crystal  space group  case  functional  remark  result
amorphous Hf51Pb33Zr16 oxide  -  -  ML-DFT (r2SCAN)  a learned potential made the glass  εs 21.4
C₁₄H₂₆N₄  #44  V_{N} defect  ML-hybrid DFT (HSE06)  further charges may be stable  (0/-1) charge transition level above the VBM 3.84 eV
PrAl3(BO3)4  C2/c  -  ML-DFT (r2SCAN)  -  total (electronic + ionic) dielectric constant 10.7
Rh in Ta at 650 K  -  -  ML-DFT (r2SCAN)  -  ΔG_seg (bulk → GB) -0.60 eV
Li5SiAs3  C2/c  (100) surface  an ML model of the study of adsorption in HSE06+D4 (starting from r²SCAN's structures)  -  HSE06-D4 Ead of O -0.06 eV
amorphous Al57Si43 oxynitride with 44% N  -  -  ML-r²SCAN with HSE06's shift  a learned potential made the glass; this method failed a lab check  predicted Eg (Tauc) 5.00 eV
cadmium(101̄0)/ML antimony telluride junction  -  -  ML-r²SCAN+rVV10 with HSE06 band edges  this method failed a lab check  electron Schottky barrier -0.24 eV
C2/c Ba2ZnO3(001) on Fd-3m ZnGa2O4(100)  -  -  ML-r²SCAN+rVV10 with HSE06 band edges  -  valence band discontinuity ΔEv (positive if higher in Ba₂ZnO₃) 1.37 eV
amorphous SiO₂/HfO₂ with a mixed-oxide dipole layer (50% Be, 50% Ta, 3.6×10¹⁴ cations/cm²)  -  -  ML-DFT (r2SCAN)  a learned potential made the glass; this method failed a lab check; the HfO2 is largely crystalline  threshold-voltage change (ΔVTH) 0.017 V
non-crystalline (Ta₂O₅)₀.₈₁(Y₂O₃)₀.₁₉  -  -  ML-DFT (r2SCAN)  a learned potential made the glass  εs 18.6
Rh3Pt6InZr2Sb6  Cmcm  (010) surface  ML-RPBE  -  DFT-RPBE OH adsorption energy 0.26 eV
YZrCu₄Si₄  #123  -  ML-DFT (r2SCAN)  -  incompressibility 139 GPa
LiLa₂VO₆  #14  -  ML-hybrid DFT (HSE06)  -  E_form -3.01 eV atom⁻¹
GeSi5C6  P3m1  interstitial H  an ML model of the study of a defect (r²SCAN+rVV10, against HSE06's band edges)  further charges may be stable  energy of formation of the defect with the Fermi energy at the gap centre, in the growth limit that favours it 2.92 eV
crystalline HfWC2 on amorphous HfO2  -  -  ML-DFT (r2SCAN)  a learned potential made the glass; this method failed a lab check  effective work function 3.96 eV
Zn0.3125Cd0.6875Se/InAs0.375P0.625 on In0.8125Ga0.1875P(001)  -  -  ML-HSE06 + SOC  this method failed a lab check  conduction band discontinuity ΔEc (positive if higher in InAs₀.₃₇₅P₀.₆₂₅) 0.02 eV
SrCaMn₃Sb₂O₂  #139  -  ML-DFT (r2SCAN)  -  elastic shear modulus 37.7 GPa
platinum(100) (Fm3̄m)/Ba₂ZnN₂(110) (I4/mmm) interface  -  -  ML-r²SCAN+rVV10  this method failed a lab check  work per unit area to separate the interface into two free surfaces 2.29 J m⁻²
BaNa₂O₄  #88  -  ML-DFT (r2SCAN)  without LO-TO splitting  highest Γ-point phonon frequency 815 cm⁻¹
Cd₂ZnSe₃  #9  Zn_{Cd} defect, under the most favorable growth conditions for the defect  ML-r²SCAN+rVV10 with HSE06 band edges  further charges may be stable  energy of defect formation with the Fermi level at the gap centre 0.03 eV
Cd₄HfO₇  #12  -  ML-PBEsol+U  -  ion-clamped dielectric constant 5.76
NaAg₂₃S₈F₈  #1  -  ML-evGW0  -  predicted energy gap 1.44 eV
titanium nitride (100) (Fm3̄m)/aluminum arsenide (110) (F4̄3m) stack  -  -  ML-r²SCAN+rVV10 with HSE06 band edges  this method failed a lab check  electron Schottky barrier 0.95 eV
copper(111) (Fm3̄m)/strontium sulfide (100) (Fm3̄m) stack, fit 2  -  -  ML-r²SCAN+rVV10 with HSE06 band edges  this method failed a lab check  electron Schottky barrier 0.90 eV
Pd9PtGa2  P4/mmm  (100) surface  ML-r²SCAN+rVV10  -  work function φ 4.88 eV
rhodium(001) coating on corundum-structured gallium oxide (0001)  -  -  ML-r²SCAN+rVV10 with HSE06 band edges  -  electron Schottky barrier 1.87 eV
(0001)-oriented ZrNbC₂ surface  #166  -  ML-DFT (r2SCAN)  -  work function φ 2.98 eV
non-crystalline (HfO₂)₀.₇₈(Al₂O₃)₀.₁₂₂(B₂O₃)₀.₀₉₈  -  -  ML-r²SCAN+rVV10  a learned potential made the glass  elastic modulus 140 GPa
NbMoS₈  #156  -  ML-rev-vdW-DF2  -  predicted energy gap 0.00 eV
CaNiSi  #14  Ni vacancy diffusion, path: the easiest  ML-r²SCAN on a learned potential's paths  -  migration energy ΔEm 1.48 eV
crystalline Mo₃Ti on an a-Al₂O₃ substrate  -  -  ML-DFT (r2SCAN)  a learned potential made the glass  unrelaxed W_sep 2.72 J m⁻²
double-layer GeO  -  -  ML-r²SCAN+rVV10  this method failed a lab check  energy per unit area required to separate the layers 0.439 J m⁻²